Q: What does ML-r2SCAN+U give for LaRu(SbO4)2 [P-3m1]?
A: The dE_g/dP is -3 meV/GPa.

Q: What does ML-r²SCAN give for Tm2Mg2AlInSi3 [P21/m]?
A: The reflectivity for light of wavelength 650 nm is 55.8 %.

Task: estimate the ML-r2SCAN + SOC result for Sr2TcO4 [Imma, no. 74].
Answer: valence-band spin-splitting strength αv 0.0000 eV Å

Task: estimate the ML-r²SCAN result for CeIrAs2 [I4/mmm, no. 139].
Answer: universal anisotropy index A^U 0.199

Task: estimate the ML-r2SCAN+rVV10 result for R32 Ni3S2(10-11) on F-43m AlP(100).
Answer: interface dipole potential -0.78 eV

Q: What does ML-r2SCAN+rVV10 give for tetragonal BaNb4O6 (001) on top of cubic BaSnO3 (100)?
A: The interface dipole potential is -0.90 eV.

Task: estimate the ML-r2SCAN shifted to the HSE06 gap result for Na2UGeO6 [P4_2/m, no. 84].
Answer: long-wavelength birefringence 0.046

Task: estimate the ML-r²SCAN result for PrBaSi [I4/mmm, no. 139].
Answer: Debye temp. 206 K